Neural-network predictions for possibly hypothetical materials (not calculations)

- CaPTe3 (P21/c): ML-DFT (r2SCAN) high-frequency dielectric constant 9.0
- orthorhombic Cr₃Y₄ (Ibam): ML-DFT (LDA) bulk modulus K 65 GPa